Surrogate-model predictions

1. ferroelectric orthorhombic HfO2, N_i interstitial beside a vacancy on the oxygen site: ML-HSE06 binding energy (positive if they attract) (Fermi level at the conduction band's bottom) 0.91 eV